Estimated by a model fitted to DFT

a Sm2O2Te (101)/Sr2Ta2O7 (010) junction was studied in ML-r2SCAN+rVV10, where its work of separation equals 1.05 J/m2.
a RbN3 (001)/ZnSnSb2 (100) junction was studied in ML-r2SCAN+rVV10, where its work of separation equals 0.52 J/m2.
Within ML-r2SCAN+rVV10, a Ti2AlC (0001)/CsS (010) junction (remark: this method failed a lab check: work of separation) is found to have a work of separation of 1.65 J/m2.
a CsF (100)/MgRh2O4 (100) junction was studied in ML-r2SCAN+rVV10, where its work of separation equals 1.13 J/m2.